Estimated by a model fitted to DFT

According to ML-predicted HSE06 hybrid DFT, Hf(Ga)–Feᵢ in wurtzite GaN has an association energy (neutral pair from neutral constituents, energy released on pairing) of 0.27 eV.
At the ML-predicted HSE06 hybrid DFT level, B(C)–Na(C) in 3C-SiC (F-43m) shows an association energy ((B(C)–Na(C))⁻² from B(C)⁻¹ + Na(C)⁻¹, energy released on pairing) of 0.17 eV.
According to estimated HSE06 hybrid DFT, Beᵢ–Hᵢ in beta-Ga₂O₃ has an association energy (neutral pair from neutral constituents, energy released on pairing) of 0.45 eV.
According to surrogate HSE06 hybrid DFT, F(O)–Ga(Ge) in α-quartz GeO₂ (P3₁21) has an association energy (Fermi energy at the conduction band edge, energy released on pairing) of -0.45 eV.
According to estimated HSE06 hybrid DFT, Al(Ti)–Liᵢ in anatase TiO₂ has an association energy (neutral pair from neutral constituents, energy released on pairing) of 3.19 eV.
According to estimated HSE06 hybrid DFT, Na(Si)–Vac(O) in quartz (SiO₂) (P3₂21) has an association energy ((Na(Si)–Vac(O))⁻³ from Na(Si)⁻³ + Vac(O)⁰, energy released on pairing) of 1.21 eV.
At the ML-estimated HSE06 hybrid DFT level, As(Zn)–Te(O) in B4 ZnO shows an association energy ((As(Zn)–Te(O))⁺¹ from As(Zn)⁺¹ + Te(O)⁰, energy released on pairing) of 0.53 eV.
At the estimated HSE06 hybrid DFT level, Cd on Zr's site next to Ge on Zr's site in monoclinic ZrO2 (P21/c) shows an association energy ((Cd(Zr)–Ge(Zr))⁰ from Cd(Zr)⁰ + Ge(Zr)⁰, energy released on pairing) of 0.64 eV.
At the estimated HSE06 hybrid DFT level, In on B's site next to interstitial F in h-BN (P63/mmc) shows an association energy ((In(B)–Fᵢ)⁰ from In(B)⁰ + Fᵢ⁰, energy released on pairing) of 1.74 eV.
At the ML-estimated HSE06 hybrid DFT level, Lu(Ga)–Gaᵢ in zincblende GaAs (F-43m) shows an association energy (Fermi energy at the valence band edge, energy released on pairing) of 0.39 eV.
At the ML-predicted HSE06 hybrid DFT level, As(Hf)–Na(Hf) in baddeleyite-type HfO₂ shows an association energy ((As(Hf)–Na(Hf))⁰ from As(Hf)⁺¹ + Na(Hf)⁻¹, energy released on pairing) of 1.05 eV.
At the surrogate HSE06 hybrid DFT level, C(O)–Liᵢ in cubic CeO₂ shows an association energy ((C(O)–Liᵢ)⁺⁷ from C(O)⁺⁶ + Liᵢ⁺¹, energy released on pairing) of -0.44 eV.
At the ML-estimated HSE06 hybrid DFT level, C on N's site next to Sn on Si's site in β-Si3N4 (P63/m) shows an association energy ((C(N)–Sn(Si))⁰ from C(N)⁰ + Sn(Si)⁰, energy released on pairing) of 0.16 eV.
At the ML-predicted HSE06 hybrid DFT level, C(Si)–Siᵢ in diamond cubic Si shows an association energy ((C(Si)–Siᵢ)⁻¹ from C(Si)⁰ + Siᵢ⁻¹, energy released on pairing) of 1.48 eV.
At the estimated HSE06 hybrid DFT level, N(O)–Sc(Si) in orthorhombic Si₂N₂O (Cmc2₁) shows an association energy (neutral pair from neutral constituents, energy released on pairing) of 0.88 eV.
According to ML-estimated HSE06 hybrid DFT, Vac(W)–Kᵢ in 2H-WSe₂ (P6₃/mmc) has an association energy (neutral pair from neutral constituents, energy released on pairing) of 1.81 eV.
At the ML-HSE06 hybrid DFT level, O(Be)–Cᵢ in α-BeO shows an association energy (neutral pair from neutral constituents, energy released on pairing) of 5.15 eV.
At the estimated HSE06 hybrid DFT level, Vac(Al)–Beᵢ in theta-Al₂O₃ (C2/m) shows an association energy (neutral pair from neutral constituents, energy released on pairing) of 11.18 eV.
At the surrogate HSE06 hybrid DFT level, Hᵢ–Liᵢ in rhombohedral AlLaO₃ (R-3c) shows an association energy (Fermi energy at the valence band edge, energy released on pairing) of 0.04 eV.
At the ML-estimated HSE06 hybrid DFT level, Sr(Hf)–Zr(Hf) in monoclinic ordered Hf₀.₅Zr₀.₅O₂ (Pc) (an ordered alloy) shows an association energy (Fermi level at the host's own trapped hole's level, energy released on pairing) of 0.02 eV.
At the ML-predicted HSE06 hybrid DFT level, Ca(In)–Y(In) in monoclinic ZnGaInO₄ (P2/m) (an ordered alloy) shows an association energy ((Ca(In)–Y(In))⁰ from Ca(In)⁰ + Y(In)⁰, energy released on pairing) of 0.12 eV.
At the ML-estimated HSE06 hybrid DFT level, C(Sn)–Vac(O) in romarchite (SnO) shows an association energy ((C(Sn)–Vac(O))⁰ from C(Sn)⁰ + Vac(O)⁰, energy released on pairing) of 0.57 eV.
According to ML-HSE06 hybrid DFT, P(Al)–Se(N) in wurtzite AlN has an association energy (Fermi energy at the conduction band edge, energy released on pairing) of 2.38 eV.
According to ML-HSE06 hybrid DFT, Si(Zn)–Hᵢ in cubic ZnTe has an association energy (Fermi energy at the conduction band edge, energy released on pairing) of 0.53 eV.